{"compound": "trigonal LiAgCl2", "space_group": "P3m1, #156", "method": "ML-r2SCAN+rVV10", "conduction-band density-of-states effective mass [m₀]": 0.45}
{"compound": "monoclinic Sr5Ga", "space_group": "C2/m, #12", "method": "ML-r2SCAN", "universal anisotropy index A^U": 0.81}
{"compound": "hexagonal Zr3Ni2PAl3", "space_group": "P-62m, #189", "method": "ML-r2SCAN", "Re(ε) at 633 nm": 4.0}
{"compound": "tetragonal Sr3Hf3Ta6Ge16", "space_group": "P4mm, #99", "method": "ML-r2SCAN", "absorptive part ε2 of the interband dielectric function averaged from 800 to 2500 nm": 27.7}
{"compound": "Ba4CaMn2O9", "space_group": "P321", "method": "ML-r2SCAN+U", "lateral contraction ratio ν": 0.276}
{"compound": "triclinic Mg5(PO4)3F", "space_group": "P-1, #2", "method": "ML-r2SCAN", "highest longitudinal-optic (LO) polar mode frequency [cm⁻¹]": 1225}
{"compound": "TaH4F", "space_group": "I-4", "method": "ML-r2SCAN+rVV10", "frequency of the highest longitudinal optical (LO) mode at the Γ point [cm⁻¹]": 2198}
{"compound": "tetragonal ordered Mg0.5Zn0.25Cd0.25Se", "space_group": "I-42m, #121", "system": "temperature: 300 K", "method": "ML-r2SCAN+rVV10", "phonon thermal conductivity (κph) [W/(m·K)]": 7.4}
{"compound": "monoclinic Cr2(S2O5)(SO3)2", "space_group": "Pc, #7", "method": "ML-r2SCAN", "average phonon frequency ⟨ω⟩ [cm⁻¹]": 468}
{"compound": "SrCaMgAsP", "space_group": "Cmc21", "system": "at 300 K", "method": "ML-r2SCAN+rVV10", "isochoric heat capacity per unit volume [MJ/(m³ K)]": 1.51}
{"compound": "Ta6Ti3Cd3Te22", "space_group": "C2/m", "method": "ML-r2SCAN+rVV10", "cohesive energy with SOC [eV atom⁻¹]": 3.87}
{"compound": "monoclinic TiVO4(OH)", "space_group": "Cc, #9", "method": "ML-r2SCAN+U shifted to the HSE06 gap", "Abbe number (νd)": 17.5}